ML-r²SCAN gives Pt4Cu5P in P-42m a ΔHf of -0.2 eV per atom.
ML-r2SCAN+rVV10 gives C2NbTh in R-3m, no. 166 a ΔHf of -0.5 eV per atom.
ML-r2SCAN+rVV10 predicts that CePa2Rb2S7Y2 in C2/m, no. 12 has a ΔHf of -2.0 eV per atom.
ML-r²SCAN predicts that B6Co6Th2Y in R-3m, no. 166 has a ΔHf of -0.5 eV per atom.